Estimates for ideal, clean interfaces

Within ML-r2SCAN+rVV10, P-31c Ti6O(0001) on Cmcm SrSn(010) is found to have a work of separation of 1.57 J m⁻².
monoclinic HfS3 (001) on a cubic TbN (100) substrate was studied in ML-r2SCAN+rVV10, where its work of separation equals 0.86 J m⁻².
Pm-3n Nb3Au(110) on P63/mmc Ti(0001) was studied in ML-r2SCAN+rVV10, where its work of separation equals 4.57 J m⁻².
Within ML-r2SCAN+rVV10, Pm-3m TbZn(110) on Cmcm SnSe(111) (remark: this method failed a lab check: work of separation) is found to have a work of separation of 1.7 J m⁻².
Within ML-r2SCAN+rVV10, orthorhombic Nb5B6 (010) on an orthorhombic KAs (001) substrate (remark: this method failed a lab check: work of separation) is found to have a work of separation of 2.65 J m⁻².
hexagonal Tc (10-11) on a monoclinic MgV2O6 (001) substrate was studied in ML-r2SCAN+rVV10 (remark: this method failed a lab check: work of separation), where its work of separation equals 1.84 J m⁻².
Within ML-r2SCAN+rVV10, tetragonal HfSiS (001) on a tetragonal Ni2B (101) substrate is found to have a work of separation of 1.41 J m⁻².
cubic Fe3Si (110) on a cubic Al (110) substrate was studied in ML-r2SCAN+rVV10, where its work of separation equals 3.14 J m⁻².
Within ML-r2SCAN+rVV10, orthorhombic Cu3Al (001) on a tetragonal Ga2Te5 (100) substrate (remark: this method failed a lab check: work of separation) is found to have a work of separation of 0.95 J m⁻².
Within ML-r2SCAN+rVV10, the Hf (0001)–O-terminated PtCoO2 (01−11) (delafossite type) interface (remark: this method has passed no lab check, and failed one on pairs that react) is found to have a work of separation of 5.38 J m⁻².
monoclinic TaTe2 (20-1) on a hexagonal Ti2AlC (0001) substrate was studied in ML-r2SCAN+rVV10, where its work of separation equals 2.27 J m⁻².
P63/mmc Ru(0001) on P4/mmm FePd(101) was studied in ML-r2SCAN+rVV10, where its work of separation equals 4.67 J m⁻².
Within ML-r2SCAN+rVV10, I4/mmm In(110) on Fm-3m Ag(111) is found to have a work of separation of 1.55 J m⁻².
tetragonal In (110) on a rhombohedral RbHoS2 (0001) substrate was studied in ML-r2SCAN+rVV10 (remark: this method failed a lab check: work of separation), where its work of separation equals 0.25 J m⁻².
Within ML-r2SCAN+rVV10, cubic YPt2 (110) on a cubic ErMg (110) substrate is found to have a work of separation of 3.43 J m⁻².
Within ML-r2SCAN+rVV10, orthorhombic ZrSi (010) on a hexagonal LaGa2 (0001) substrate is found to have a work of separation of 2.31 J m⁻².
Within ML-r2SCAN+rVV10, tetragonal Sn (100) on a tetragonal InGaAs2 (100) [zincblende (110)] substrate (remark: this method failed a lab check: work of separation) is found to have a work of separation of 0.84 J m⁻².
cubic YIr2 (100) on a TaN (10-11) (P-6m2) substrate was studied in ML-r2SCAN+rVV10, where its work of separation equals 4.01 J m⁻².
orthorhombic HfGe2 (010) on an orthorhombic Rb2S3 (010) substrate was studied in ML-r2SCAN+rVV10 (remark: this method failed a lab check: work of separation), where its work of separation equals 1.87 J m⁻².
Within ML-r2SCAN+rVV10, P21/c Ca3WO6(010) on P21/c LaTaO4(001) is found to have a work of separation of 1.91 J m⁻².
Cmcm ScSi(010) on Cmce CoGe2(111) was studied in ML-r2SCAN+rVV10, where its work of separation equals 2.19 J m⁻².
Within ML-r2SCAN+rVV10, tetragonal In (101) on a cubic TiRu (100) substrate is found to have a work of separation of 3.76 J m⁻².
R-3m KNdTe2(0001) on R-3 ZnTiO3(0001) was studied in ML-r2SCAN+rVV10, where its work of separation equals 0.64 J m⁻².
Within ML-r2SCAN+rVV10, the Au (001)–SrMoO4 (001) (scheelite type) interface (remark: this method failed a lab check: a work of adhesion's change between two substrates) is found to have a work of separation of 0.55 J m⁻².
Within ML-r2SCAN+rVV10, P21/m MoTe2(001) on Im-3m Na(110) is found to have a work of separation of 0.76 J m⁻².
Within ML-r2SCAN+rVV10, tetragonal Cu2ZnSnS4 (100) on an orthorhombic BaI2 (100) substrate is found to have a work of separation of 0.81 J m⁻².
rhombohedral AlF3 (10-14) on a cubic BeS (100) substrate was studied in ML-r2SCAN+rVV10, where its work of separation equals 0.97 J m⁻².
Within ML-r2SCAN+rVV10, cubic ScAl3 (110) on a cubic PrPt2 (100) substrate is found to have a work of separation of 3.31 J m⁻².
the Ir (001)–Mo2N (100) (anti-anatase type) interface was studied in ML-r2SCAN+rVV10 (remark: this method has passed no lab check, and failed one on pairs that react), where its work of separation equals 4.75 J m⁻².
rhombohedral RbYS2 (0001) on a tetragonal K2PdCl4 (100) substrate was studied in ML-r2SCAN+rVV10, where its work of separation equals 0.67 J m⁻².
cubic BaNbO3 (100) on a cubic AgCl (100) substrate was studied in ML-r2SCAN+rVV10 (remark: this method failed a lab check: work of separation), where its work of separation equals 1.43 J m⁻².
cubic YIr2 (110) on a cubic Sc3InN (110) substrate was studied in ML-r2SCAN+rVV10, where its work of separation equals 3.54 J m⁻².